A fitted model's guesses for real and hypothetical materials

Calculations on ZrVSi on F-terminated diamond(110) with ML-DFT-r2SCAN yield an interfacial energy γ of -3.74 J/m^2.
Calculations on ErAs on InAs(110) with ML-DFT-r2SCAN yield an interfacial energy γ of 0.63 J/m^2.
With ML-DFT-r2SCAN, we obtain for a LuSi/In2AsP(110) Schottky contact an interfacial energy γ of -0.19 J/m^2.
Calculations on a Hf5Si3/Si(001) Schottky contact, with segregated Se with ML-DFT-r2SCAN yield an interfacial energy γ of 0.80 J/m^2.
With ML-DFT-r2SCAN, we obtain for PdSi on GaN(10-10) an interfacial energy γ of 1.12 J/m^2.
Calculations on a MoB/AlP(110) Schottky contact with ML-DFT-r2SCAN yield an interfacial energy γ of 1.87 J/m^2.
Calculations on ZrRu on InGaP2(110) with ML-DFT-r2SCAN yield an interfacial energy γ of 0.31 J/m^2.
Calculations on an AuZn/Si(111) Schottky contact, with segregated Pt with ML-DFT-r2SCAN yield an interfacial energy γ of 0.07 J/m^2.
Calculations on a HfZn2/β-Ga2O3(100) Schottky contact with ML-DFT-r2SCAN yield an interfacial energy γ of -1.89 J/m^2.
With ML-DFT-r2SCAN, we obtain for YTe on GaSb(001) an interfacial energy γ of -0.16 J/m^2.
Calculations on a ScPt3/CdSe(000-1) Schottky contact with ML-DFT-r2SCAN yield an interfacial energy γ of 0.63 J/m^2.
Calculations on a ScGa3/ZnO(000-1) Schottky contact with ML-DFT-r2SCAN yield an interfacial energy γ of -4.02 J/m^2.